Machine-learning estimates, not calculations

[ML-estimated r²SCAN+rVV10] tetragonal CuAu (101) on tetragonal SrS2 (100) (remark: this method failed a lab check: work of separation): work of separation per unit area = 1.2 J/m2
[ML-estimated r²SCAN+rVV10] tetragonal FePt (001) on B2 YAg (100): work of separation per unit area = 3.73 J/m2